Surrogate-model predictions

monoclinic HfO2, 1NN complex of a single Si atom replacing Hf with As substituting for O by ML-estimated HSE06 (remark: shallow levels aren't counted) => thermodynamic charge transition level (+7/+5) from the valence band 0.81 eV